Values estimated by a neural network for materials that may not exist (not calculations)

Crystal	Space group	Case	Method	Remark	Result
NaSr2Nb3O10	P4/mmm	(001) surface	ML-r2SCAN	-	valence band maximum below the vacuum level 5.77 eV
ZnFe2Ag	I4/mmm	-	ML-r2SCAN	-	ΔHf 0.16 eV/atom
neodymium monotelluride (100)/Ba2ZrO4(001) stack	-	-	ML-r²SCAN+rVV10	this method failed a lab check	work of separation (WoS) 0.68 J/m²
Zr0.76La0.24O0.752N0.752 glass	-	-	ML-r²SCAN+rVV10	a learned potential made the glass	formation energy E_f -2.64 eV/atom
tetragonal Sr4La6Ag5B5C5	I-4	-	ML-r2SCAN	-	plasma frequency 1.79 eV
amorphous Sn81In19 oxide	-	-	ML-r²SCAN+rVV10	a learned potential made the glass	formation energy E_f -1.74 eV/atom
LaAu5S4	P-1	Au migration by the vacancy mechanism, charge: 2, path: the easiest	ML-r²SCAN on a learned potential's paths	-	diffusion barrier 0.61 eV
orthorhombic Ca3RhGe3	Cmcm	-	ML-r2SCAN	-	estimated band-gap energy 0.00 eV